Approximate values from a learned model for possibly hypothetical materials (not calculations):

With an ML model of a dielectric-dependent hybrid + spin-orbit coupling, we obtain for the Ba0.5Sr0.5Sn0.25Ge0.75O3–KNbO3 heterointerface, coherently strained to (001)-oriented KNbO3 (remark: this method failed a lab check) an electron barrier from the first layer into the second of 0.77 eV.
Calculations on a (101) slab of BaLa3AlSi3O13 (P21, No. 4) with ML-r²SCAN yield a surface energy of 1.06 J/m².